Neither calculated nor measured, every value below is a machine-learned model's estimate of what the named method would find. Some random noise has been added.

Question: For substitutional Zn on the Si site located at the Si(110)/TaNi2Ga boundary (remark: an idealized interface), what is the segregation energy (negative when the best interface site is more stable than a site inside the semiconductor) in ML-r²SCAN? Answer: -1.67 eV.
Density functional theory with ML-r²SCAN puts the interfacial work of separation for CuPd(110) on WO2(100) (tugarinovite structure) with 0.83 ML of S between them (remark: not checked against measurements) at about 1.6 J m-2.
ML-r²SCAN | NiAl(110) in contact with YF3(010) (β-YF3 structure) across an interface containing an amount of C equivalent to 0.19 ML (remark: not checked against measurements) | relaxed work of separation (impurity left on the energetically preferred surface) | 0.58 J m-2
The ML-HSE value of the E_bind for neutral defects (> 0 is attractive) for a Te–Pt defect pair (Te_P–Pt_i) in ZB InP is 0.19 eV.
In this work, the pairing energy (neutral defects, energy cost of separating the pair) for Co on Ge's site next to Mn on Ge's site in diamond-cubic Ge (Fd-3m) at the ML-HSE level is 1.09 eV.
